At the ML-r2SCAN with HSE06's shift level, Al0.57Hf0.25Nb0.18Ox glass (remark: a learned potential made the glass; this method failed a lab check) shows an estimated Tauc gap of 4.44 eV.

According to ML-r2SCAN with HSE06's shift, As–P–Se glass (12 at.% As, 3 at.% P and 85 at.% Se) (remark: a learned potential made the glass; this method failed a lab check) has an estimated Tauc gap of 1.48 eV.

At the ML-r2SCAN with HSE06's shift level, Bi0.67Zr0.18Nb0.15Ox glass (remark: a learned potential made the glass; this method failed a lab check) shows an estimated Tauc gap of 3.43 eV.

At the ML-r2SCAN with HSE06's shift level, Si–Se glass (14 at.% Si and 86 at.% Se) (remark: a learned potential made the glass; this method failed a lab check) shows an estimated Tauc gap of 1.63 eV.

According to ML-r2SCAN with HSE06's shift, La-Si-Mg-O-N glass (cation ratio La:Si:Mg = 88:6:6, N/(N+O) = 0.26) (remark: a learned potential made the glass; this method failed a lab check) has an estimated Tauc gap of 3.06 eV.

According to ML-r2SCAN with HSE06's shift, Ge–Si–Sb–Te glass (9 at.% Ge, 17 at.% Si, 29 at.% Sb and 45 at.% Te) (remark: a learned potential made the glass; this method failed a lab check) has an estimated Tauc gap of 0.65 eV.

At the ML-r2SCAN with HSE06's shift level, La0.39Zr0.32Nb0.21Bi0.08Ox glass (remark: a learned potential made the glass; this method failed a lab check) shows an estimated Tauc gap of 4.34 eV.

According to ML-r2SCAN with HSE06's shift, amorphous Al45Hf38Zr17 oxide (remark: a learned potential made the glass; this method failed a lab check) has an estimated Tauc gap of 5.51 eV.

At the ML-r2SCAN with HSE06's shift level, amorphous Si78Sb22 oxide (remark: a learned potential made the glass; this method failed a lab check) shows an estimated Tauc gap of 4.84 eV.

At the ML-r2SCAN with HSE06's shift level, Ge–As–Sb–S glass (9 at.% Ge, 7 at.% As, 26 at.% Sb and 58 at.% S) (remark: a learned potential made the glass; this method failed a lab check) shows an estimated Tauc gap of 1.96 eV.

At the ML-r2SCAN with HSE06's shift level, Zr-Ca-O-N glass (cation ratio Zr:Ca = 53:47, N/(N+O) = 0.39) (remark: a learned potential made the glass; this method failed a lab check) shows an estimated Tauc gap of 3.29 eV.

At the ML-r2SCAN with HSE06's shift level, Ga–Al–S glass (42 at.% Ga, 15 at.% Al and 43 at.% S) (remark: a learned potential made the glass; this method failed a lab check) shows an estimated Tauc gap of 1.77 eV.

At the ML-r2SCAN with HSE06's shift level, amorphous Bi59Ir41 oxide (remark: a learned potential made the glass; this method failed a lab check) shows an estimated Tauc gap of 3.14 eV.

At the ML-r2SCAN with HSE06's shift level, Lu-Zr-O-N glass (cation ratio Lu:Zr = 53:47, N/(N+O) = 0.5) (remark: a learned potential made the glass; this method failed a lab check) shows an estimated Tauc gap of 3.08 eV.

According to ML-r2SCAN with HSE06's shift, amorphous In42Sn21Ga20Si17 oxide (remark: a learned potential made the glass; this method failed a lab check) has an estimated Tauc gap of 2.77 eV.

At the ML-r2SCAN with HSE06's shift level, Zr0.41Ta0.36Hf0.23Ox glass (remark: a learned potential made the glass; this method failed a lab check) shows an estimated Tauc gap of 4.86 eV.